Machine-learning estimates for real and hypothetical materials (not simulated directly):

When Rb2Zn2Cd3Se4S4 in C2, no. 5 is calculated with ML-r2SCAN and r2SCAN+rVV10, the low-frequency dielectric constant is 9.4. When Rb2Mg(H2P2O7)2·2H2O in P-1 is calculated with ML-r2SCAN+U and HSE06, the low-frequency dielectric constant is 5.41. We ran ML-r2SCAN on Be(IO3)2 in C2/c, no. 15 and found that its low-frequency dielectric constant is 8.7. When Ca2CuSi2O7 in P-421m, no. 113 is calculated with ML-r2SCAN and HSE06, the low-frequency dielectric constant is 10.4. When InSO4·5H2O in P-1 is calculated with ML-r2SCAN+U+rVV10 and HSE06, the low-frequency dielectric constant is 5.59. We ran ML-r2SCAN and HSE06 on Ga2RuO5 in Pc, no. 7 and found that its low-frequency dielectric constant is 17.7. We ran ML-r2SCAN on SrCuCsS3 in Cmcm, no. 63 and found that its low-frequency dielectric constant is 10.8. We ran ML-HSE06 on NaErW2S4O4 in P2/m, no. 10 and found that its low-frequency dielectric constant is 9.9. When Ra2Bi3SClO5 in Cm, no. 8 is calculated with ML-r2SCAN, the low-frequency dielectric constant is 37.9. We ran ML-r2SCAN+U and HSE06 on Sr7Ir(FeO3)6 in R-3, no. 148 and found that its low-frequency dielectric constant is 20.2. When SrCa5SnBi4P2 in P212121, no. 19 is calculated with ML-r2SCAN and r2SCAN+rVV10, the low-frequency dielectric constant is 20.7. When BeIn2O4 in Fd-3m, no. 227 is calculated with ML-r2SCAN0, the low-frequency dielectric constant is 10.9.